Output of a DFT surrogate for possibly hypothetical materials:

cubic SmPt4Sr (F-43m) was studied in ML-r²SCAN, where its Poisson ratio equals 0.32.
orthorhombic SrB4S7 (Pmn21) was studied in ML-r²SCAN, where its mean acoustic wave velocity equals 4.6 km s⁻¹.
rhombohedral Zn4KAsP2 (R-3m) (300 K) was studied in ML-r²SCAN, where its κ_ph equals 1.5 W/m-K.
trigonal MgY6Si2S14 (P3) was studied in ML-r²SCAN, where its Fröhlich α (holes) equals 2.5.
Within ML-HSE06, nickel on the magnesium site in tetragonal ordered Mg0.5Zn0.5Se (I-42d) (remark: further charges may be stable) is found to have a (0/1-) charge transition level below the CBM of 0.8 eV.
Within ML-r2SCAN+rVV10, Ag2BaS2 (0001) [P-3m1] on a silicon (100) [Fd-3m] substrate, lattice match 2 is found to have an interface dipole potential of -0.6 eV.
Within ML-r2SCAN with HSE06 band edges, Mn on Mg's site in MgSiAs2 (I-42d) (remark: further charges may be stable) is found to have a (0/1-) charge transition level below the CBM of 0.0 eV.
strontium metasilicate (11-1) [C2/c] with a barium zirconate (100) [Pm-3m] overlayer was studied in ML-r2SCAN+rVV10 with HSE06 band edges, where its conduction band discontinuity ΔE_c (positive if higher in BaZrO3) equals -0.5 eV.
triclinic WAlO4Cl (P-1) was studied in ML-r²SCAN, where its phonon free energy at 100 K equals 71 meV per atom.
Within ML-r2SCAN+U+rVV10, rhombohedral Mn3MgCl8 (R-3m) is found to have a lowest energy among non-FM spin configurations, referenced to FM of 0 meV per magnetic atom.
orthorhombic V3CdHgAgSr2O12 (Ibca) was studied in ML-r²SCAN, where its cell volume per atom equals 14 Å^3/atom.
Within ML-r²SCAN, rhombohedral ScGdSr3O6 (R-3c) is found to have a predicted band gap volume deformation potential of -0.5 eV.
AgAu14Zn (P4/mmm) was studied in ML-r²SCAN, where its imaginary part of the interband dielectric function at 3 eV equals 8.
Within ML-r2SCAN+U, monoclinic CrAsO4F (C2/c) (300 K) is found to have a cutoff frequency for 50% of the phonon heat transport of 75 1/cm.
Within ML-r2SCAN+rVV10 shifted to the HSE06 gap, Na6LaSb3 (R-3m) is found to have a real part of the refractive index at 589 nm with the electric field perpendicular to c of 4.2.
Within ML-r2SCAN+rVV10 shifted to the HSE06 gap, tetragonal InCuRb2P2 (I-4) is found to have a zero-frequency electronic refractive index of 2.7.